Estimates for ideal, clean interfaces

With ML-estimated r2SCAN+rVV10, we obtain for tetragonal SrNb4O6(001) on hexagonal LaZn5(10-10) a work of separation W_sep of 1.8 J m⁻².
With ML-estimated r2SCAN+rVV10, we obtain for hexagonal WN(0001) on rhombohedral AlF3(0001) (remark: this method failed a lab check: work of separation) a work of separation W_sep of 1.19 J m⁻².